Machine-learning estimates, not calculations

| Crystal | Functional | Remark | Work of separation [J/m²] |
|---|---|---|---|
| cubic NdB$_6$(111) on tetragonal BaNb$_7$O$_9$(001) | ML-predicted r²SCAN+rVV10 | - | 1.06 |
| tetragonal VNi$_3$(112) on tetragonal Ni$_3$P(110) | ML-predicted r²SCAN+rVV10 | - | 3.96 |
| cubic ZrO$_2$(111) on rhombohedral TlBiS$_2$(0001) | ML-predicted r²SCAN+rVV10 | - | 0.27 |
| orthorhombic ZrSi$_2$(021) on monoclinic Bi$_2$Se$_3$O$_{10}$(100) | ML-predicted r²SCAN+rVV10 | this method failed a lab check: work of separation | 1.39 |